Properties predicted by machine learning for materials that may not exist (not calculations).

formula	space group	case	functional	remark	result
Al₅N₄(101̄1)	#156	-	an ML model of the study of adsorption in HSE06+D4 (starting from r2SCAN's structures)	-	adsorption energy of H by HSE06+D4 -1.14 eV
Al₃Ag₂Ca	#191	neutral Al vacancy, Al-rich limit	ML-r2SCAN meta-GGA	-	defect formation energy 1.25 eV
a-SiTaAlON (22 at.% Si, 7.8 at.% Ta, 7.4 at.% Al, 38.9 at.% O and 23.8 at.% N)	-	-	ML-r2SCAN meta-GGA	a learned potential made the glass	formation energy -2.15 eV/atom
Mo₃S₄ on ZnSe (110)	-	-	ML-r2SCAN with HSE06 band edges	this method failed a lab check	electron barrier 1.29 eV